Compound	Symmetry	Case	Method	Remark	Result
AsCoO4	I41md	-	ML-HSE06	-	ion-clamped dielectric constant 5.24
calcium vanadium selenide CaV4Se8	F-43m	-	ML-r²SCAN+rVV10	-	average lattice thermal conductivity κL at 300 K without isotope scattering (Boltzmann transport equation, r2SCAN) 2.42 W/(m K)
Ba-Sr-Pt compound BaSr2Pt2	P4/mbm	(201)-oriented surface	ML-RPBE	-	RPBE adsorption energy of CO -1.15 eV
nickel neodymium telluride Ni3NdTe2	P63/mmc	-	ML-r²SCAN+rVV10	-	incompressibility 73 GPa
Al3Sc(111) on Sr-ended SrHfO3(010) (orthorhombic perovskite structure)	-	-	ML-r²SCAN+rVV10	this method failed a lab check	work of separation (WoS) 1.03 J m⁻²
holmium scandium oxide Ho3ScO6	R-3	-	ML-HSE06, on the structure from r²SCAN	-	HSE06 electronic dielectric constant 3.62
Be2F10Mg2NNp	P213	-	ML-r²SCAN+rVV10	-	G-modulus 32.9 GPa
amorphous Zn72Ge15Ga13 oxide	-	-	ML-r²SCAN+rVV10	a learned potential made the glass	density 5.27 g cm⁻³
amorphous Nb45Co28N27 at 2.489 g/cm³	-	-	ML-r²SCAN+rVV10	a learned potential made the glass	E-modulus 210 GPa
Ni2O5S(001) surface	C2/m	-	ML-r²SCAN+rVV10	-	valence band maximum below the vacuum level 7.27 eV
AuBi2Ge12O9	P2	-	ML-r²SCAN+rVV10	-	E_f -0.98 eV/atom
zirconium antimonide Zr3Sb	P42/n	(310)-oriented surface	ML-r²SCAN	-	specific surface energy 1.57 J m⁻²